Machine-learning estimates, not calculations

* L12 VIr₃(100)/orthorhombic Bi₂GeO₅(100) interface: ML-predicted r2SCAN+rVV10 (remark: this method failed a lab check: work of separation) work of separation 3.58 J/m²
* cubic ScPt(110)/cubic SrF₂(110) interface: ML-predicted r2SCAN+rVV10 (remark: this method failed a lab check: work of separation) work of separation 0.78 J/m²
* Fm-3m LaS(100) on Immm V3B4(112): ML-predicted r2SCAN+rVV10 work of separation 2.02 J/m²
* Cu3Au(111) on BeO(10−10) (wurtzite structure): ML-predicted r2SCAN+rVV10 (remark: this method failed a lab check: a work of adhesion's change between two substrates) work of separation 0.64 J/m²
* cubic GaSb(100)/stannite Ag₂ZnSnS₄(001) interface: ML-predicted r2SCAN+rVV10 work of separation 0.75 J/m²
* cubic Fe₄N(111)/cubic SrHg(100) interface: ML-predicted r2SCAN+rVV10 work of separation 2.18 J/m²
* cubic BaNbO₃(100)/tetragonal TiSb₂(110) interface: ML-predicted r2SCAN+rVV10 work of separation 1.37 J/m²
* cubic LiBr(100)/cubic MgAl₂O₄(100) interface: ML-predicted r2SCAN+rVV10 work of separation 1.16 J/m²
* fluorite-type PtIn₂(110)/orthorhombic Nb₂B₃(010) interface: ML-predicted r2SCAN+rVV10 work of separation 2.88 J/m²
* orthorhombic MgSiN₂(100)/monoclinic ZnV₂O₆(001) interface: ML-predicted r2SCAN+rVV10 work of separation 2.05 J/m²
* cubic BaSnO₃(100)/α-BaCu₂S₂(100) interface: ML-predicted r2SCAN+rVV10 work of separation 1.47 J/m²
* P63/mmc Ti2InN(0001) on Fm-3m LaP(100): ML-predicted r2SCAN+rVV10 (remark: this method failed a lab check: work of separation) work of separation 2.58 J/m²
* hexagonal Sr(0001)/cubic SrS(100) interface: ML-predicted r2SCAN+rVV10 (remark: this method failed a lab check: work of separation) work of separation 0.47 J/m²
* hexagonal FeSn(101̄0)/orthorhombic MgGeN₂(100) interface: ML-predicted r2SCAN+rVV10 (remark: this method failed a lab check: work of separation) work of separation 1.61 J/m²
* P63/mmc Pt2B(0001) on P63/mmc WB2(10-12): ML-predicted r2SCAN+rVV10 work of separation 3.65 J/m²
* trigonal La₂O₂S(0001)/cubic BaZrO₃(100) interface: ML-predicted r2SCAN+rVV10 work of separation 1.27 J/m²
* hexagonal Hf₅Al₃N(101̄0)/C40 NbGe₂(101̄0) interface: ML-predicted r2SCAN+rVV10 work of separation 2.92 J/m²
* hexagonal WC(101̄0)/monoclinic NbSb₂(201̄) interface: ML-predicted r2SCAN+rVV10 work of separation 2.01 J/m²
* Fm-3m VN(100) on C2/m CuAl(10-1): ML-predicted r2SCAN+rVV10 work of separation 1.35 J/m²
* I4/mmm Gd2BiO2(101) on P6222 NbSi2(10-11): ML-predicted r2SCAN+rVV10 work of separation 1.79 J/m²
* fcc Pd(100)/orthorhombic Ti₆Ge₅(010) interface: ML-predicted r2SCAN+rVV10 work of separation 4.16 J/m²
* tetragonal Mo₂B(101)/hexagonal Tm(0001) interface: ML-predicted r2SCAN+rVV10 work of separation 3.79 J/m²
* α-V₂C(110)/cubic LaZn(100) interface: ML-predicted r2SCAN+rVV10 work of separation 3.47 J/m²
* Fd-3m LaMg2(100) on P-6m2 MoP(10-10): ML-predicted r2SCAN+rVV10 work of separation 2.94 J/m²
* kesterite Cu₂ZnGeTe₄(001)/cubic ZrOS(100) interface: ML-predicted r2SCAN+rVV10 work of separation 1.38 J/m²
* Pd(001) on BaO(001) (rock salt structure): ML-predicted r2SCAN+rVV10 (remark: this method failed a lab check: a work of adhesion's change between two substrates) work of separation 1.23 J/m²
* C2/m TaSb2(001) on Fm-3m LaH2(111): ML-predicted r2SCAN+rVV10 work of separation 2.11 J/m²
* fcc Ni(111)/cubic RhSi(110) interface: ML-predicted r2SCAN+rVV10 work of separation 3.79 J/m²
* hexagonal YB₂(101̄1)/hcp Os(0001) interface: ML-predicted r2SCAN+rVV10 work of separation 3.96 J/m²
* P63/mmc Er(0001) on F-43m AlSb(110): ML-predicted r2SCAN+rVV10 (remark: this method failed a lab check: work of separation) work of separation 2.12 J/m²
* LiF(001) (rock salt structure) covered by Ca(001): ML-predicted r2SCAN+rVV10 (remark: this method failed a lab check: a work of adhesion's change between two substrates) work of separation 0.28 J/m²
* trigonal IrGe₄(101̄1)/orthorhombic AuSn₄(010) interface: ML-predicted r2SCAN+rVV10 work of separation 1.12 J/m²